Surrogate-model predictions

beta-Ga2O3 in C2/m, Mo on the Ga sublattice paired with N at a site normally held by O at nearest-neighbour distance / ML-predicted HSE06 / binding energy (positive if they attract) (Mo_Ga(+3) + N_O(+1) → Mo_Ga–N_O(+4)) -0.82 eV
hexagonal La2O3, Be on La's site next to C on La's site / estimated HSE06 / reaction energy gain for Be_La(+2) + C_La(+3) → Be_La–C_La(+5) 0.47 eV
diamond, Ge replacing a C atom paired with Sc on the C site / estimated HSE06 / binding energy associated with Ge_C(0) + Sc_C(0) → Ge_C–Sc_C(0) -0.13 eV
zinc blende SiGe in F-43m, arsenic-for-germanium substitution adjacent to a vanadium-for-germanium substitution, ordered alloy / ML-estimated HSE06 / binding energy (EF at midgap, energy released on pairing) 0.41 eV
wurtzite ZnO, complex of a Ge_Zn substitution and a V_Zn vacancy / ML-HSE06 (remark: shallow levels aren't counted) / transition level above valence band (+2/+1) 0.01 eV
monoclinic ZrO2, F interstitial next to K at an interstitial site / estimated HSE06 / binding energy of the 0 complex 0.66 eV
BeO, diffusing Cr interstitials, q = +2, wurtzite / ML-estimated r2SCAN / migration barrier 1.64 eV
SiC in F-43m, +1 state of Lu on the C site paired with a C vacancy, 3C / estimated r2SCAN / long-range migration barrier 6.06 eV
low quartz (SiO2), I replacing an O atom next to Zr substituting for Si / ML-predicted HSE06 / binding energy at E_F = the valence band's top 1.91 eV
monoclinic HfO2, Cu replacing a Hf atom next to Sr replacing a Hf atom / surrogate HSE06 (remark: shallow levels aren't counted) / ε(-4/-5) above the valence band maximum 3.79 eV
wurtzite AlN, vacancy on the Al site next to the Al vacancy / ML-estimated HSE06 / pair binding energy for a Fermi level at the valence band's top 0.52 eV
cubic Y2O3 in Ia-3, one Ag atom in place of a host Y atom in the first coordination shell of a vacancy left by a missing O atom / surrogate HSE06 (remark: shallow levels aren't counted) / energy of the 0/-1 transition below the conduction band bottom 1.83 eV
α-Al2O3, Se_O-H_i pair / ML-predicted HSE06 / fixed-charge binding energy (q = -1) 0.22 eV
InGaZnO4 in P2/m, K_i defect directly beside substitutional Al on the In site, an ordered alloy / ML-predicted HSE06 / binding energy associated with Al_In(0) + K_i(+1) → Al_In–K_i(+1) 0.19 eV
rock-salt MgO, Cl interstitial, q = -1 / ML-predicted r2SCAN / energy barrier for diffusion (excluding formation) 1.45 eV
sinoite (Si2N2O), complex of the V_Si defect and an interstitial Cu atom at nearest-neighbour separation / ML-estimated HSE06 / reaction energy gain for v_Si(-3) + Cu_i(+1) → v_Si–Cu_i(-2) 4.89 eV